{"formula": "film of Pb(001) on KBr(110) (rock salt structure)", "xc": "ML-r2SCAN+rVV10 with HSE06 band edges", "barrier height ΦBn [eV]": 2.45}
{"formula": "RaBi2Al2O7", "sg": "R32", "xc": "ML-r²SCAN", "valence-band hole effective mass [m0]": 5.6}
{"formula": "non-crystalline 84SiO2–10HfO2–6BaO (mol%)", "xc": "ML-r2SCAN with HSE06's shift", "remark": "a learned potential made the glass; this method failed a lab check", "estimated optical band gap Eg from the Tauc plot [eV]": 6.51}
{"formula": "Ag2ZnGeTe2Se2", "sg": "P21/m", "xc": "ML-HSE06+D3", "estimated band gap Eg [eV]": 0.64}
{"formula": "In3CuPt2Rh3", "sg": "P4/mmm", "case": "neutral vacancy on the Cu sublattice, Cu-rich limit", "xc": "ML-r²SCAN", "formation energy [eV]": 0.83}
{"formula": "C2H5CuIAsS", "sg": "P31c", "xc": "ML-r2SCAN+rVV10", "average electron effective mass [m0]": 0.84}
{"formula": "amorphous SiO2/HfO2 interface modified by an oxide layer of 75 at.% Na and 25 at.% Mo on a cation basis", "xc": "ML-r²SCAN", "remark": "a learned potential made the glass; this method failed a lab check; the HfO2 is largely crystalline", "Vth shift [V]": -1.397}
{"formula": "non-crystalline 32.8TiO2–28.4HfO2–29.5ZrO2–9.3Bi2O3 (mol%)", "xc": "ML-r2SCAN+rVV10", "remark": "a learned potential made the glass", "formation energy E_f [eV/atom]": -3.25}